Estimated by a model fitted to DFT

Formula, Method, Remark, Interfacial work of separation [J/m^2]
GeSe(100) deposited on CuSbS₂(001), ML-r2SCAN+rVV10, -, 0.4
DyH₂(111) deposited on NaMgAs(001), ML-r2SCAN+rVV10, this method failed a lab check: work of separation, 0.46
TaRu(101) deposited on BiAlO₃(11-20), ML-r2SCAN+rVV10, this method failed a lab check: work of separation, 3.67
AlB2-type YSi₂(11-20) deposited on VFeSb(100), ML-r2SCAN+rVV10, this method failed a lab check: work of separation, 1.98
CoAl(110) deposited on AlInAs₂(100) [zincblende (110)], ML-r2SCAN+rVV10, this method failed a lab check: work of separation, 2.09
CoAsS(100) deposited on monoclinic Al₂O₃(100), ML-r2SCAN+rVV10, -, 0.48
Ti₂N(210) deposited on rhombohedral CuAlO₂(01-12), ML-r2SCAN+rVV10, this method failed a lab check: work of separation, 2.25
HfB₂(0001) deposited on Er₂O₂Se(0001), ML-r2SCAN+rVV10, this method failed a lab check: work of separation, 2.52
NbSe₃(001) deposited on rhombohedral MoS₂(0001), ML-r2SCAN+rVV10, this method failed a lab check: work of separation, 0.32
Cmcm HfTe5(010) on I4/mmm MoSi2(101), ML-r2SCAN+rVV10, -, 0.7
Cr(110)/Sb₂O₃(100), ML-r2SCAN+rVV10, this method failed a lab check: a work of adhesion's change between two substrates, 0.88
NiMnSb(100) deposited on PtCoO₂(0001), ML-r2SCAN+rVV10, -, 5.02